README: all listed values are machine-learned estimates of what the stated method would give and should not be cited as calculations or measurements. Some random noise has been added.

Note that the ML-estimated r²SCAN dopant segregation energy (positive if the dopant prefers the semiconductor interior to every interface site) for interstitial H where iridium monosilicide (MnP type) meets SiGe(001) (remark: an idealized interface) is -0.9 eV.
ML-estimated r²SCAN segregation energy (final minus initial energy as the dopant leaves the semiconductor interior for the best interface site) for a single In atom replacing Si at the interface that silicon(111) forms with CuAl (relaxed from COD 9017528) (remark: an idealized interface): about -1.90 eV.
ML-estimated r²SCAN | interstitial C at the TiPt3 (relaxed from COD 1539263)/silicon(111) interface (remark: an idealized interface) | interface segregation energy | -3.7 eV
Note on a single Cr interstitial at the interface that silicon(111) forms with LaIr5 (remark: an idealized interface): solute segregation energy (energy with the dopant at its preferred interface site less that with it in the semiconductor) with ML-estimated r²SCAN is -1.0 eV.
The ML-estimated r²SCAN result for the segregation energy (best interface site versus semiconductor bulk, negative values favour pile-up) of a single W interstitial at the Y0.8Ta0.2O1.7/SiGe3(001) interface (remark: an idealized interface; a learned potential made the glass) is -0.55 eV.
At the ML-estimated r²SCAN level, the segregation energy (best interface site versus semiconductor bulk, negative values favour pile-up) for one Cu atom in an interstitial position located at the SiGe(110)/zirconium disilicide (C49) boundary (remark: an idealized interface) is -1.9 eV.
When an interstitial Mo atom at an interface site in the osmium/silicon(110) stack (remark: an idealized interface) is treated with ML-estimated r²SCAN, the energy of segregation (dopant at the optimal interface site minus dopant in the semiconductor) is -2.1 eV.
Estimated segregation energy (final minus initial energy as the dopant leaves the semiconductor interior for the best interface site) for hafnium oxide on silicon(001) with an extra Mo atom between lattice sites at the interface (remark: an idealized interface; a learned potential made the glass) (ML-estimated r²SCAN): -0.1 eV.
Modelling the S interstitial sitting between the trimolybdenum silicide film and the germanium(001) surface (remark: an idealized interface) with ML-estimated r²SCAN, one finds that the interface segregation energy (referenced to the dopant inside the semiconductor, negative if the best interface site attracts it) is -2.1 eV.
[ML-estimated r²SCAN] The solute segregation energy (energy with the dopant at its preferred interface site less that with it in the semiconductor) for the Al interstitial placed at the scandium tantalate-on-SiGe(001) interface (remark: an idealized interface; a learned potential made the glass) is -4.4 eV.
The ML-estimated r²SCAN interface segregation energy (referenced to the dopant inside the semiconductor, negative if the best interface site attracts it) for one Nb atom in an interstitial position at the interface of silicon(110) with an overlayer of Rh2Si (remark: an idealized interface) is -2.3 eV.
Q: What is the ML-estimated r²SCAN dopant segregation energy (positive if the dopant prefers the semiconductor interior to every interface site) for a single Al atom replacing Si at the junction of scandium and silicon(001) (remark: an idealized interface)? A: -1.3 eV.
The ML-estimated r²SCAN result for the interface segregation energy (lowest-energy interface site minus semiconductor bulk site) of an interface between lithium and germanium(110) containing a single Ga atom replacing Ge (remark: an idealized interface) is -0.3 eV.
When a single N atom replacing Si at an interface site in the HfOs (relaxed from COD 1523505)/silicon(110) stack (remark: an idealized interface) is treated with ML-estimated r²SCAN, the minimum segregation energy (interface minus semiconductor interior, at the most favourable site) is -2.4 eV.
What does ML-estimated r²SCAN give for the best-site segregation energy (interface minus semiconductor interior) of a single N interstitial at the silicon(110) face beneath a layer of cadmium (hcp) (remark: an idealized interface)? -1.1 eV.
Based on ML-estimated r²SCAN, the interface segregation energy (referenced to the dopant inside the semiconductor, negative if the best interface site attracts it) for the gadolinium monosilicide/silicon(110) interface with Te substituting for Si (remark: an idealized interface) is estimated at -3.5 eV.
The ML-estimated r²SCAN data give the solute segregation energy (energy with the dopant at its preferred interface site less that with it in the semiconductor) for the Pd_i defect at the interface between ruthenium and germanium(001) (remark: an idealized interface) as -1.9 eV.
